Values estimated by a neural network for known or invented materials (not first-principles results).

Calculations on a cubic GaAs(110)/rhombohedral NaYS₂(101̄4) heterostructure, coincidence cell 2 with ML-r2SCAN+rVV10 with HSE06 band edges yield a valence band offset of GaAs with respect to NaYS₂ of 1.69 eV.
Calculations on a cubic CaO(100)/cubic InAs(110) heterostructure with ML-r2SCAN+rVV10 with HSE06 band edges yield a valence band offset of CaO with respect to InAs of -1.70 eV.
Calculations on a tetragonal Ca₂ZnN₂(001)/rhombohedral TeO₃(011̄2) heterostructure with ML-r2SCAN+rVV10 with HSE06 band edges yield a valence band offset of Ca₂ZnN₂ with respect to TeO₃ of 2.55 eV.
Calculations on a hexagonal LiNbO₂(0001)/cubic RbBr(110) heterostructure with ML-r2SCAN+rVV10 with HSE06 band edges yield a valence band offset of LiNbO₂ with respect to RbBr of 3.92 eV.
With ML-r2SCAN+rVV10 with HSE06 band edges, we obtain for a tetragonal Ag₂BaGeS₄(100)/orthorhombic LaOS(201) heterostructure a valence band offset of Ag₂BaGeS₄ with respect to LaOS of 0.17 eV.
With ML-r2SCAN+rVV10 with HSE06 band edges, we obtain for a rhombohedral Al₂O₃(011̄2)/rhombohedral RbSmS₂(101̄1) heterostructure (remark: 4f levels left out) a valence band offset of Al₂O₃ with respect to RbSmS₂ of -2.22 eV.
Calculations on a cubic BaF₂(111)/tetragonal AgGaSe₂(110) heterostructure with ML-r2SCAN+rVV10 with HSE06 band edges yield a valence band offset of BaF₂ with respect to AgGaSe₂ of -4.21 eV.
Calculations on P-3m1 CaMg2Bi2(0001) on Pnma BiCuS2(100) with ML-r2SCAN+rVV10 with HSE06 band edges yield a valence band offset of CaMg₂Bi₂ with respect to BiCuS₂ of 1.32 eV.
With ML-r2SCAN+rVV10 with HSE06 band edges, we obtain for a cubic K₂O(110)/tetragonal CaMoO₄(001) heterostructure, coincidence cell 3 a valence band offset of K₂O with respect to CaMoO₄ of 3.16 eV.
Calculations on a hexagonal CdS(112̄0)/trigonal BaMg₂Sb₂(0001) heterostructure with ML-r2SCAN+rVV10 with HSE06 band edges yield a valence band offset of CdS with respect to BaMg₂Sb₂ of -1.34 eV.
With ML-r2SCAN+rVV10 with HSE06 band edges, we obtain for an orthorhombic Cu₂CdSiS₄(010)/HfO₂(001) (Pbca) heterostructure a valence band offset of Cu₂CdSiS₄ with respect to HfO₂ of 2.94 eV.
With ML-r2SCAN+rVV10 with HSE06 band edges, we obtain for Fm-3m PbS(100) on P21/c ZrO2(111) a valence band offset of PbS with respect to ZrO₂ of 2.97 eV.
Calculations on a cubic PbS(111)/rhombohedral GeSb₂Te₄(0001) heterostructure with ML-r2SCAN+rVV10 with HSE06 band edges yield a valence band offset of PbS with respect to GeSb₂Te₄ of 0.41 eV.
With ML-r2SCAN+rVV10 with HSE06 band edges, we obtain for a tetragonal AlInAs₂(100) [zincblende (110)]/orthorhombic KCuO₂(010) heterostructure a valence band offset of AlInAs₂ with respect to KCuO₂ of 0.02 eV.
Calculations on a cubic CuCl(100)/rhombohedral RbLaO₂(101̄4) heterostructure with ML-r2SCAN+rVV10 with HSE06 band edges yield a valence band offset of CuCl with respect to RbLaO₂ of 1.06 eV.
With ML-r2SCAN+rVV10 with HSE06 band edges, we obtain for an orthorhombic KCuO₂(010)/cubic InP(110) heterostructure a valence band offset of KCuO₂ with respect to InP of 0.03 eV.
With ML-r2SCAN+rVV10 with HSE06 band edges, we obtain for a monoclinic PbTi₃O₇(001)/cubic YPtSb(110) heterostructure a valence band offset of PbTi₃O₇ with respect to YPtSb of -2.90 eV.
With ML-r2SCAN+rVV10 with HSE06 band edges, we obtain for a rhombohedral RbLaSe₂(101̄4)/hexagonal MoSe₂(0001) heterostructure a valence band offset of RbLaSe₂ with respect to MoSe₂ of 0.13 eV.
Calculations on a cubic ZnS(110)/tetragonal LaSF(001) heterostructure, coincidence cell 3 with ML-r2SCAN+rVV10 with HSE06 band edges yield a valence band offset of ZnS with respect to LaSF of 0.71 eV.
Calculations on P-3m1 SnS2(0001) on Fm-3m KF(100) with ML-r2SCAN+rVV10 with HSE06 band edges yield a valence band offset of SnS₂ with respect to KF of 0.64 eV.
With ML-r2SCAN+rVV10 with HSE06 band edges, we obtain for a hexagonal MoS₂(0001)/trigonal Ge₂Sb₂Te₅(0001) heterostructure, coincidence cell 2 a valence band offset of MoS₂ with respect to Ge₂Sb₂Te₅ of -0.92 eV.
Calculations on a HfO₂(100) (Pca2₁)/tetragonal OsAl₂(001) heterostructure with ML-r2SCAN+rVV10 with HSE06 band edges yield a valence band offset of HfO₂ with respect to OsAl₂ of -4.05 eV.
Calculations on a cubic ScPtSb(110)/cubic PbS(100) heterostructure with ML-r2SCAN+rVV10 with HSE06 band edges yield a valence band offset of ScPtSb with respect to PbS of 0.96 eV.
With ML-r2SCAN+rVV10 with HSE06 band edges, we obtain for a monoclinic V₂O₅(001)/rhombohedral Al₂O₃(011̄2) heterostructure a valence band offset of V₂O₅ with respect to Al₂O₃ of -1.03 eV.
Calculations on a rhombohedral La₄Ti₃O₁₂(101̄4)/tetragonal Bi₂O₂Se(103) heterostructure with ML-r2SCAN+rVV10 with HSE06 band edges yield a valence band offset of La₄Ti₃O₁₂ with respect to Bi₂O₂Se of -1.65 eV.
With ML-r2SCAN+rVV10 with HSE06 band edges, we obtain for a rhombohedral Bi₂Te₃(0001)/cubic ErAuSn(110) heterostructure (remark: 4f levels left out) a valence band offset of Bi₂Te₃ with respect to ErAuSn of -1.01 eV.
Calculations on a monoclinic MgMoO₄(110)/orthorhombic InS(100) heterostructure with ML-r2SCAN+rVV10 with HSE06 band edges yield a valence band offset of MgMoO₄ with respect to InS of -1.32 eV.
With ML-r2SCAN+rVV10 with HSE06 band edges, we obtain for P4mm BaTiO3(110) on F-43m ScNiBi(110) a valence band offset of BaTiO₃ with respect to ScNiBi of -3.62 eV.
With ML-r2SCAN+rVV10 with HSE06 band edges, we obtain for a rhombohedral Sb₂Te₂Se(0001)/tetragonal ZnF₂(110) heterostructure a valence band offset of Sb₂Te₂Se with respect to ZnF₂ of 5.34 eV.
Calculations on a tetragonal AgAuF₄(112)/cubic GaAs(100) heterostructure, coincidence cell 2 with ML-r2SCAN+rVV10 with HSE06 band edges yield a valence band offset of AgAuF₄ with respect to GaAs of -1.46 eV.
With ML-r2SCAN+rVV10 with HSE06 band edges, we obtain for a cubic Na₂Te(110)/orthorhombic CaSc₂O₄(100) heterostructure a valence band offset of Na₂Te with respect to CaSc₂O₄ of 1.51 eV.
With ML-r2SCAN+rVV10 with HSE06 band edges, we obtain for a tetragonal Si₃Ge(112) [diamond structure (110)]/monoclinic NiPS₃(001) heterostructure a valence band offset of Si₃Ge with respect to NiPS₃ of 1.46 eV.